Estimates for ideal, clean interfaces

| crystal | theory | remark | work of separation [J/m²] |
|---|---|---|---|
| Pm-3m NdHg(111) on P63/mmc Mo2GaC(0001) | ML-estimated r2SCAN+rVV10 | - | 3.38 |
| LaPb3(111) (Pm-3m)/Co2AlSi2(0001) (P-3m1) | ML-estimated r2SCAN+rVV10 | - | 1.74 |
| P63/mmc Re(0001) on R-3 CrBr3(0001) | ML-estimated r2SCAN+rVV10 | this method failed a lab check: work of separation | 0.46 |
| P63/mmc Pt2B(10-10) on Fddd TiGe2(111) | ML-estimated r2SCAN+rVV10 | - | 2.5 |